1. K2Pu2Ag2GeBr14 (space group C2/m): ML-r²SCAN+rVV10 shifted to the HSE06 gap refractive index at 589 nm 2.02
2. YPd2Cu3 (space group Imm2, No. 44): ML-DFT-r2SCAN Debye temperature 321 K
3. WTcRh4 (space group C2/m, No. 12): ML-DFT-r2SCAN ρλ 7.3 ×10⁻¹⁶ Ω m²
4. BaPd2SbP (space group I4/mmm, No. 139): ML-DFT-r2SCAN interband ε2 at 2 eV 9.5
5. Zn2In2O5 (space group Pna2_1, No. 33): ML-r²SCAN and HSE06 max. shear d coefficient 4.1 pC/N
6. KYO2 (space group R-3m, No. 166): ML-DFT-r2SCAN F_vib(1000 K) -280 meV per atom
7. Cu3NbTe3S (space group P-1, No. 2), for T = 300 K: ML-r²SCAN+rVV10 lattice thermal conductivity κL 4.5 W/m·K
8. Ta6Cu8Be15 (space group Fm-3m): ML-DFT-r2SCAN DOS at the Fermi level 0.277 per eV per atom